| Compound | Space group | Case | Functional | Result |
|---|---|---|---|---|
| Cd2Ca2TeS3 | Pmn2_1, orthorhombic | (1 0 0) slab | ML-r²SCAN+rVV10 | VBM depth below vacuum 5.55 eV |
| Ba8B7O2N11S4 | P-1, triclinic | - | ML-r²SCAN+rVV10 | enthalpy of formation -1.69 eV atom⁻¹ |
| In3Al2As2P3 | P-42_1m, tetragonal | - | ML-HSE | ε_inf 8.9 |
| YV4N2 | Cmcm, orthorhombic | v_{N}^0 defect, N-rich limit | ML-r²SCAN | ΔE_f 3.96 eV |
| Sn3CuCa2O8 | Cm, monoclinic | - | ML-r²SCAN | average electron effective mass 0.74 mₑ |
| Sc4MgBi3 | Pmmm | - | ML-r²SCAN | bulk resistivity at room temperature 44.9 μΩ·cm |
| NiGe3O4 | P-62c | (10-10) surface | ML-r²SCAN | surface energy 0.28 J/m2 |
| Mn4CdB7 | C2/m, monoclinic | - | ML-r²SCAN | G 116 GPa |